Estimates for ideal, clean interfaces

Fm-3m InTe(111) deposited on Cmcm CaTi2O4(001) / ML-estimated r2SCAN+rVV10 / work of separation: 1.4 J/m²